At the ML-r2SCAN meta-GGA level, a-ZrO2 covered by Ni3Os, interfacial oxygen 4.5 nm⁻² (remark: a learned potential made the glass; this method failed a lab check) shows an effective metal work function of 4.88 eV. At the ML-r2SCAN meta-GGA level, Ba3Pt on amorphous SiO2 (remark: a learned potential made the glass; this method failed a lab check) shows an effective metal work function of 2.79 eV.